Neural-network predictions for known or invented materials

monolayer BiOBr/Pb(110)
functional: ML-r2SCAN+rVV10 with HSE06 band edges
remark: this method failed a lab check
electron barrier: -0.46 eV

monolayer MoSe$_{2}$/Ti(10-10)
functional: ML-r2SCAN+rVV10 with HSE06 band edges
remark: this method failed a lab check
electron barrier: 0.98 eV

monolayer MoSe$_{2}$/Ta$_{2}$Se
functional: ML-r2SCAN+rVV10 with HSE06 band edges
remark: this method failed a lab check
electron barrier: 0.29 eV

monolayer WS$_{2}$/TiSe$_{2}$
functional: ML-r2SCAN+rVV10 with HSE06 band edges
remark: this method failed a lab check
electron barrier: 1.60 eV

monolayer BiOI/Y(0001)
functional: ML-r2SCAN+rVV10 with HSE06 band edges
remark: this method failed a lab check
electron barrier: -0.76 eV

monolayer PtTe$_{2}$/VTe$_{2}$
functional: ML-r2SCAN+rVV10 with HSE06 band edges
remark: this method failed a lab check
electron barrier: 0.75 eV

monolayer GaS/Re(10-10)
functional: ML-r2SCAN+rVV10 with HSE06 band edges
remark: this method failed a lab check
electron barrier: 0.89 eV

monolayer SnS$_{2}$/Au(110)
functional: ML-r2SCAN+rVV10 with HSE06 band edges
remark: this method failed a lab check
electron barrier: 0.16 eV